formula & space group & case & method & remark & result \\
\hline
amorphous SiO$_{2}$/HfO$_{2}$ stack with an oxide layer whose cations are 75% yttrium and 25% titanium & - & - & ML-r2SCAN & a learned potential made the glass; this method failed a lab check; the HfO2 is largely crystalline & Vth change -0.276 V \\
Fm-3m Pb(111) on C2/m BiS2(10-1) & - & - & ML-r²SCAN+rVV10 with HSE06 band edges & this method failed a lab check & Schottky barrier to the conduction band 0.35 eV \\
BiVO$_{3}$ & P2$_{1}$/c & neutral O vacancy, O-rich conditions & ML-r2SCAN & - & ΔE$_{f}$ 4.19 eV \\
Tl3SbSe4 & I-43m & (110) surface & ML-r²SCAN+rVV10 & - & VBM depth below vacuum 4.93 eV \\
Ni$_{6}$HfO$_{8}$ & Fm$\bar{3}$m & - & ML-r2SCAN & - & ε$_{∞}$ 4.93 \\
AlInP$_{2}$(112) [zincblende (110)] grown on Bi$_{2}$Al$_{4}$O$_{9}$(100), lattice match 2 & - & - & ML-r²SCAN+rVV10 with HSE06 band edges & - & valence band offset ΔE$_{v}$ (positive if lower in Bi$_{2}$Al$_{4}$O$_{9}$) 1.68 eV \\
CH$_{4}$Co$_{2}$O$_{7}$P$_{2}$ & C2/c & - & ML-r²SCAN+rVV10 & - & m$_{h}$ 15.1 m0 \\
MgGeAsP & I2$_{1}$2$_{1}$2$_{1}$ & Cr replacing Ge & ML-r²SCAN+rVV10 with HSE06 band edges & further charges may be stable & (+/0) donor level above the valence band 0.14 eV \\
N$_{14}$H$_{12}$Br$_{4}$Sn & C2/c & - & ML-r²SCAN+rVV10 & - & m$_{h}$ 5.5 m0 \\
Pr2MgPdO6 & P21/c & at 300 K & ML-r2SCAN & - & lattice contribution to thermal conductivity in the isotopically pure limit 5.8 W m-1 K-1 \\
SrRuO$_{4}$F & C2/m & - & ML-r2SCAN & - & ΔH$_{f}$ -1.87 eV/atom \\
BaNiNpS3 & Cmcm & - & ML-r²SCAN+rVV10 & - & ε(0) 17.8 \\